Estimates, from a fitted model

# ML-estimated band gap [electronvolts]
BaGa2SiSe6: 2.82
RbSc(TeO3)2: 3.92
Ca2ZrF8: 8.51
Mg2In3Ag3S8: 2.32
CsErHgSe3: 2.47
Zr2ON2: 2.89
In0.9Ga0.07Sb0.1P0.93: 1.19
Sr16H22Cl6F2N2Si [P-1]: 2.80
Ca4InAs3S7: 2.20
Lu0.95Nd0.05PO4: 8.56
Cu0.8Zn0.2Cr2Se4: 0.81
KNbSe3: 0.78
NaYbO3 [R-3, no. 148]: 3.21
ZnW0.66Mo0.34O4: 3.31
Sr2.4Ca0.6CrN3H0.22: 0.99
ZnBi1.4Sb0.6O6: 1.99
Zn3AgPS6: 2.86
InP0.72N0.28: 0.83
Na2Zn3(GeSe4)2: 2.42
In4Ti(TeS)4: 0.88
Mg(EuO3)2: 2.34
Cs2RbBiCl6: 3.34
Bi2Se2.25S0.75: 0.43
Al0.5Bi0.5PS4 [Ibca, no. 73]: 2.01
Cs2Ge2Hg3S8: 2.80
LaO0.7S0.3BiSe2: 0.60
LiHo0.9Bi0.1O2: 4.34
La4BrCl3O4: 5.49
RbPrZr3Os3Se14: 0.46
B3Se: 2.73
In1.52Cu0.48Se2.65: 1.07
EuYBiHSe4: 1.19